Surrogate-model predictions

crystal	case	method	remark	transition level for -3/-5 relative to the VBM [eV]
polar orthorhombic HfO2	F_O-C_i complex	estimated HSE06	shallow levels aren't counted	5.9